# Properties predicted by machine learning for known or invented materials (not simulated directly)

Calculations on Zr3Ga2 on 6H-SiC(0001) with ML-r²SCAN with HSE06 band edges (remark: this method failed a lab check) yield a φ$_{Bn}$ of 0.68 eV.